Neural-network predictions for known or invented materials (not first-principles results).

compound; space group; functional; remark; difference between the lowest direct and fundamental band gaps (E_dir − Eg) in DD-r2SCANH [eV]
BaZn2O3; P-4; ML-DD-r2SCANH with spin-orbit coupling; -; 0.004
monoclinic Sc7ZrB24O48; Cc, No. 9; ML-DD-r2SCANH with spin-orbit coupling; -; 0.029
tetragonal SbVO5; P4_2/m, No. 84; ML-DD-r2SCANH with spin-orbit coupling; -; 0.095
CsAgP2O6; P21/c; ML-DD-r2SCANH with spin-orbit coupling; -; 0.012
monoclinic ZnAl2SiN4; Pc, No. 7; ML-DD-r2SCANH with spin-orbit coupling; -; 0.124
rhombohedral Cd2Sc2O5; R3m, No. 160; ML-DD-r2SCANH with spin-orbit coupling; -; 0.007
orthorhombic ZrTi3O8; C222, No. 21; ML-DD-r2SCANH with spin-orbit coupling; -; 0.057
monoclinic Al31Ge16SbS16; P2, No. 3; ML-DD-r2SCANH with spin-orbit coupling; -; 0.086
rhombohedral TlBiGeSnO6; R3m, No. 160; ML-DD-r2SCANH with spin-orbit coupling; -; 0.219
orthorhombic TmCuTe2; Pnma, No. 62; ML-DD-r2SCANH; 4f levels left out; 0.081
Ba2Sr2MgSi5O15; Pm; ML-DD-r2SCANH with spin-orbit coupling; -; 0.060
Cd3TeSeBr2; P3; ML-DD-r2SCANH with spin-orbit coupling; -; 0.008
monoclinic SrTl4Si3O13; P2_1, No. 4; ML-DD-r2SCANH with spin-orbit coupling; -; 0.089
NbTaO5; Cm; ML-DD-r2SCANH with spin-orbit coupling; -; 0.301
trigonal Al6Zn4CuO14; P3m1, No. 156; ML-DD-r2SCANH with spin-orbit coupling; -; 0.054
monoclinic Ce2Te7O17Cl2; P2/c, No. 13; ML-DD-r2SCANH with spin-orbit coupling; -; 0.011
tetragonal AgBe2GaTe4; I-4, No. 82; ML-DD-r2SCANH with spin-orbit coupling; -; 0.271
monoclinic Al4HgSbTe4; P2/c, No. 13; ML-DD-r2SCANH with spin-orbit coupling; -; 0.093
Rb3K3P2; P3m1; ML-DD-r2SCANH with spin-orbit coupling; -; 0.032
tetragonal Zn3BeSe4; I-42m, No. 121; ML-DD-r2SCANH with spin-orbit coupling; -; 0.000
Li2ThO3; C2/c; ML-DD-r2SCANH with spin-orbit coupling; -; 0.049
trigonal Cs4BaP6O18; P31c, No. 159; ML-DD-r2SCANH with spin-orbit coupling; -; 0.006
Lu3Sb5O12; I-43m; ML-DD-r2SCANH; -; 0.013
monoclinic Cs2CdSnTe4; C2/c, No. 15; ML-DD-r2SCANH with spin-orbit coupling; -; 0.014
orthorhombic Ca3Hf2O7; Cmcm, No. 63; ML-DD-r2SCANH with spin-orbit coupling; -; 0.019
monoclinic In5P3S3; Cm, No. 8; ML-DD-r2SCANH with spin-orbit coupling; -; 0.002
monoclinic SrMg2Al2N4; Cc, No. 9; ML-DD-r2SCANH with spin-orbit coupling; -; 0.036
rhombohedral YSF; R3m, No. 160; ML-DD-r2SCANH; -; 0.469
trigonal KLiBe2As2; P-3m1, No. 164; ML-DD-r2SCANH with spin-orbit coupling; -; 0.527
hexagonal RbNbSe2; P6_3/mmc, No. 194; ML-DD-r2SCANH with spin-orbit coupling; -; 0.207
orthorhombic MgZn4O5; Fddd, No. 70; ML-DD-r2SCANH with spin-orbit coupling; -; 0.521
trigonal AcAlN2; P3_121, No. 152; ML-DD-r2SCANH with spin-orbit coupling; -; 0.127